Estimated by a model fitted to DFT

{"compound": "Li2S(111) covered by BeSiN2(010)", "method": "ML-r2SCAN+rVV10", "work of separation [J/m^2]": 1.07}
{"compound": "P63/mmc Tc(0001) on P6/mmm HfB2(0001)", "method": "ML-r2SCAN+rVV10", "work of separation [J/m^2]": 5.49}
{"compound": "MgPd(110) covered by TiH2(101)", "method": "ML-r2SCAN+rVV10", "work of separation [J/m^2]": 1.93}
{"compound": "P63/mmc K3Sb(0001) on Fm-3m HfO2(111)", "method": "ML-r2SCAN+rVV10", "work of separation [J/m^2]": 0.51}
{"compound": "ZnGeAs2(110) covered by Cu2S(100)", "method": "ML-r2SCAN+rVV10", "work of separation [J/m^2]": 0.6}
{"compound": "PtS2(0001) covered by FePt(101)", "method": "ML-r2SCAN+rVV10", "remark": "this method failed a lab check: work of separation", "work of separation [J/m^2]": 1.52}
{"compound": "V(110) on In2O3(11−20) (corundum structure)", "method": "ML-r2SCAN+rVV10", "remark": "this method failed a lab check: a work of adhesion's change between two substrates", "work of separation [J/m^2]": 4.28}
{"compound": "V3S(110) covered by W2B(101)", "method": "ML-r2SCAN+rVV10", "work of separation [J/m^2]": 4.68}
{"compound": "KHgF3(110) covered by AgCl(110)", "method": "ML-r2SCAN+rVV10", "work of separation [J/m^2]": 0.56}
{"compound": "Ca2Si(001) covered by SiO2(001) (I-42d)", "method": "ML-r2SCAN+rVV10", "work of separation [J/m^2]": 2.47}
{"compound": "ZnWO4(010) covered by MgTa2O6(100)", "method": "ML-r2SCAN+rVV10", "work of separation [J/m^2]": 0.89}
{"compound": "Imm2 Cu2SnTe3(121) on P4/mmm FePd(101)", "method": "ML-r2SCAN+rVV10", "work of separation [J/m^2]": 1.87}
{"compound": "NbAs(001) covered by Mo3Al2C(100)", "method": "ML-r2SCAN+rVV10", "work of separation [J/m^2]": 4.55}
{"compound": "ZrS2(0001) covered by Nb2GaC(0001)", "method": "ML-r2SCAN+rVV10", "remark": "this method failed a lab check: work of separation", "work of separation [J/m^2]": 2.45}
{"compound": "FePd(101) covered by TiTe2(0001)", "method": "ML-r2SCAN+rVV10", "work of separation [J/m^2]": 1.28}
{"compound": "Ba3SiO5(001) covered by Fe(110)", "method": "ML-r2SCAN+rVV10", "remark": "this method failed a lab check: work of separation", "work of separation [J/m^2]": 1.27}
{"compound": "Pd(110) covered by BaNb4O6(100)", "method": "ML-r2SCAN+rVV10", "work of separation [J/m^2]": 3.52}
{"compound": "InNbO4(010) covered by TmAu(110)", "method": "ML-r2SCAN+rVV10", "remark": "this method failed a lab check: work of separation", "work of separation [J/m^2]": 2.39}
{"compound": "P63/mmc Os(0001) on Cmcm FeAl6(111)", "method": "ML-r2SCAN+rVV10", "work of separation [J/m^2]": 4.4}
{"compound": "WN(10-10) covered by YbHg(100)", "method": "ML-r2SCAN+rVV10", "work of separation [J/m^2]": 2.54}
{"compound": "CuAu(101)/Pd2Si(10−11)", "method": "ML-r2SCAN+rVV10", "remark": "this method has passed no lab check, and failed one on pairs that react", "work of separation [J/m^2]": 2.37}
{"compound": "Ag(001)/ReB2(10−10)", "method": "ML-r2SCAN+rVV10", "remark": "this method has passed no lab check, and failed one on pairs that react", "work of separation [J/m^2]": 2.98}
{"compound": "P4/mmm PdHg(111) on Pa-3 MgSe2(110)", "method": "ML-r2SCAN+rVV10", "remark": "this method failed a lab check: work of separation", "work of separation [J/m^2]": 1.39}
{"compound": "cubic HfO2(110) covered by Ti5Si3(10-10)", "method": "ML-r2SCAN+rVV10", "remark": "this method failed a lab check: work of separation", "work of separation [J/m^2]": 2.92}